Estimated by a model fitted to DFT

Q: What does ML-predicted HSE06 give for the Si_Hf-Fe_i complex in Hf0.5Zr0.5O2 in hafnia's polar orthorhombic form, with Hf and Zr in alternate (001) planes?
A: The binding energy (positive if they attract) (Si_Hf(0) + Fe_i(+3) → Si_Hf–Fe_i(+3)) is 1.46 eV.

Task: estimate the estimated HSE06 result for interstitial H next to interstitial O in molybdenite (MoS2) (P63/mmc).
Answer: complex binding energy, H_i(+1) + O_i(0) → H_i–O_i(+1) 0.37 eV

Task: estimate the ML-predicted HSE06 result for the P_O-Y_Ge complex in quartz-type GeO2.
Answer: association energy for P_O(0) + Y_Ge(-1) → P_O–Y_Ge(-1) 0.54 eV

Q: What does surrogate DFT-HSE06 give for Sn on Ga's site next to interstitial vanadium (V, which isn't a vacancy) in beta-Ga2O3 (C2/m)?
A: The pairing energy (> 0 is attractive) for neutral pair from neutral constituents is 0.07 eV.

Q: What does estimated HSE06 give for Ni on Hf's site next to interstitial C in monoclinic HfO2?
A: The energy released by the reaction Ni_Hf(0) + C_i(+4) → Ni_Hf–C_i(+4) is 1.06 eV.

Q: What does surrogate HSE06 give for Ti on W's site next to interstitial Ni in 2H-WS2?
A: The complex binding energy for total charge 0 is 0.92 eV.

Q: What does ML-estimated HSE06 give for an extra Ni atom between lattice sites with In on the Cd sublattice as its nearest neighbour in sphalerite-type CdTe?
A: The binding energy (positive if they attract) (between neutral defects) is 0.1 eV.

Task: estimate the surrogate HSE06 result for one Fe atom in place of a host Si atom as a nearest neighbour of a single Ge atom replacing Si in α-quartz SiO2 (P3221).
Answer: association energy for Fe_Si(0) + Ge_Si(0) → Fe_Si–Ge_Si(0) 0.06 eV